| Compound | Space group | System | Functional | Work function [eV] |
|---|---|---|---|---|
| MgIn2Si2 (110) surface | P4/mbm | - | ML-r²SCAN | 4.02 |
| LaIrSi3 (100) surface | I4mm | - | ML-r²SCAN | 3.96 |
| Y8Sb3Te4 (10-1) surface | C2/m | - | ML-r²SCAN+rVV10 | 3.24 |
| Ti2C3B6 | Cmmm | (131) surface | ML-r²SCAN | 4.24 |